At the ML-r2SCAN meta-GGA level, AgCoSb$_{2}$ (Cmcm) shows a free-carrier plasma frequency of 3.60 eV.